At the ML-r2SCAN+rVV10 level, Sn–Ge–As–Te glass (7 at.% Sn, 25 at.% Ge, 18 at.% As and 50 at.% Te) (remark: a learned potential made the glass) shows a formation energy of 0.04 eV/atom.